Estimated by a model fitted to DFT

Formula  Theory  Remark  Result
Pbca ZnAs(010) on Fm-3m LiBr(110)  ML-predicted r²SCAN+rVV10  -  work per unit area to separate the interface into two free surfaces 0.3 J/m²
hexagonal close-packed Lu(0001) on top of orthorhombic HfSi2(001)  ML-predicted r²SCAN+rVV10  -  work per unit area to separate the interface into two free surfaces 3.21 J/m²
trigonal HfSe2(0001) on top of rhombohedral RbTbS2(10-14)  ML-predicted r²SCAN+rVV10  -  work per unit area to separate the interface into two free surfaces 0.25 J/m²
Co(0001)/cubic perovskite-type SrVO3(110) interface  ML-predicted r²SCAN+rVV10  this method has passed no lab check, and failed one on pairs that react  reversible work per unit area to separate the interface into two free surfaces 1.53 J/m²
hexagonal PtSn(10-10) on top of trigonal CaZn2As2(0001)  ML-predicted r²SCAN+rVV10  this method failed a lab check: work of separation  work per unit area to separate the interface into two free surfaces 1.04 J/m²
orthorhombic Ir2Si(010) on top of tetragonal Y2BiO2(001)  ML-predicted r²SCAN+rVV10  -  work per unit area to separate the interface into two free surfaces 3.33 J/m²
orthorhombic perovskite LaCrO3(001) on top of trigonal Si3N4(10-10)  ML-predicted r²SCAN+rVV10  -  work per unit area to separate the interface into two free surfaces 4.3 J/m²
inverse perovskite Ti3AlN(110) on top of B1 NdS(100)  ML-predicted r²SCAN+rVV10  -  work per unit area to separate the interface into two free surfaces 2.41 J/m²
hexagonal AuSn(10-11) on top of trigonal SrMg2N2(0001)  ML-predicted r²SCAN+rVV10  this method failed a lab check: work of separation  work per unit area to separate the interface into two free surfaces 1.22 J/m²
B2 NdCd(110) on top of hexagonal YCuO2(10-10)  ML-predicted r²SCAN+rVV10  this method failed a lab check: work of separation  work per unit area to separate the interface into two free surfaces 1.38 J/m²
CuAu-type NbIr(101) on top of B2 SmRh(100)  ML-predicted r²SCAN+rVV10  -  work per unit area to separate the interface into two free surfaces 4.17 J/m²
Fd-3m HfMo2(100) on P42/n Zr3Ge(100)  ML-predicted r²SCAN+rVV10  -  work per unit area to separate the interface into two free surfaces 4.18 J/m²
TiAl3-type NbGa3(001) on top of cubic Fe(110)  ML-predicted r²SCAN+rVV10  -  work per unit area to separate the interface into two free surfaces 3.77 J/m²
CoAl(110)/scheelite-type BaWO4(101) interface  ML-predicted r²SCAN+rVV10  this method failed a lab check: a work of adhesion's change between two substrates  reversible work per unit area to separate the interface into two free surfaces 0.46 J/m²
orthorhombic Cu2GeTe3(101) on top of body-centered cubic V(110)  ML-predicted r²SCAN+rVV10  -  work per unit area to separate the interface into two free surfaces 2.84 J/m²
Ag(001)/rhenium trioxide-type ReO3(110) interface  ML-predicted r²SCAN+rVV10  this method has passed no lab check, and failed one on pairs that react  reversible work per unit area to separate the interface into two free surfaces 0.77 J/m²
cementite-type Cr3C(011) on top of orthorhombic BaPd(111)  ML-predicted r²SCAN+rVV10  -  work per unit area to separate the interface into two free surfaces 2.32 J/m²
tetragonal CoGa3(100) on top of cubic BaO(100)  ML-predicted r²SCAN+rVV10  this method failed a lab check: work of separation  work per unit area to separate the interface into two free surfaces 1.05 J/m²
monoclinic Pt3Si(110) on top of cubic Ca(100)  ML-predicted r²SCAN+rVV10  -  work per unit area to separate the interface into two free surfaces 2.9 J/m²
monoclinic CuAl(001) on top of tetragonal ThOSe(001)  ML-predicted r²SCAN+rVV10  this method failed a lab check: work of separation  work per unit area to separate the interface into two free surfaces 0.95 J/m²
orthorhombic CoAsS(010) on top of tetragonal LaCuOS(001)  ML-predicted r²SCAN+rVV10  -  work per unit area to separate the interface into two free surfaces 1.21 J/m²
rhombohedral Ni3Se2(01-12) on top of tetragonal BaHfN2(001)  ML-predicted r²SCAN+rVV10  this method failed a lab check: work of separation  work per unit area to separate the interface into two free surfaces 0.67 J/m²
Im-3m Na(111) on R-3m Th3N4(0001)  ML-predicted r²SCAN+rVV10  this method failed a lab check: work of separation  work per unit area to separate the interface into two free surfaces 0.6 J/m²
cubic ScAl3(111) on top of B2 HoHg(110)  ML-predicted r²SCAN+rVV10  -  work per unit area to separate the interface into two free surfaces 2.15 J/m²
R-3m B13C2(01-12) on Pm-3m PrHg(100)  ML-predicted r²SCAN+rVV10  -  work per unit area to separate the interface into two free surfaces 3.96 J/m²
cubic Laves phase PrMg2(100) on top of cubic TiW(100) [bcc (100)]  ML-predicted r²SCAN+rVV10  -  work per unit area to separate the interface into two free surfaces 2.72 J/m²
tetragonal TiAl3(112) on top of face-centered cubic Pt(110)  ML-predicted r²SCAN+rVV10  -  work per unit area to separate the interface into two free surfaces 5.04 J/m²
body-centered cubic Nb(110) on top of cubic BP(110)  ML-predicted r²SCAN+rVV10  this method failed a lab check: work of separation  work per unit area to separate the interface into two free surfaces 4.33 J/m²
wolframite-type ZnWO4(110) on top of cubic BeSe(110)  ML-predicted r²SCAN+rVV10  -  work per unit area to separate the interface into two free surfaces 0.78 J/m²
body-centered cubic Na(100) on top of face-centered cubic Ac(100)  ML-predicted r²SCAN+rVV10  -  work per unit area to separate the interface into two free surfaces 0.89 J/m²
Ce(111) on WO2(111) (tugarinovite structure)  ML-predicted r²SCAN+rVV10  this method has passed no lab check, and failed one on pairs that react  reversible work per unit area to separate the interface into two free surfaces 2.58 J/m²
face-centered cubic Au(111) on top of monoclinic BiVO4(11-1)  ML-predicted r²SCAN+rVV10  this method failed a lab check: work of separation  work per unit area to separate the interface into two free surfaces 0.61 J/m²